# Approximate values from a learned model for materials that may not exist

compound	space group	theory	remark	result
La-Pt-Ag compound La₇Pt₂Ag	P4/mbm	ML-HSE06 hybrid DFT	-	predicted band-gap energy 0.00 eV
Fe₃MoIr₂O₉ (iron molybdenum iridium oxide)	P6₃/mcm	ML-r2SCAN meta-GGA	-	bulk modulus B 217 GPa
Fm-3m PbS(100) on P63/mmc MoSe2(0001), fit 2	-	ML-r2SCAN+rVV10	this method failed a lab check	ideal work of separation 0.38 J m⁻²
Cu₂CdSiTe₄(001) [I-42m] on top of HfZrO₄(001) [P2₁] [ferroelectric hafnia (100)], coincidence cell 2	-	ML-r2SCAN+rVV10 with HSE06 band edges	-	valence band offset Ev(Cu₂CdSiTe₄) − Ev(HfZrO₄) 4.08 eV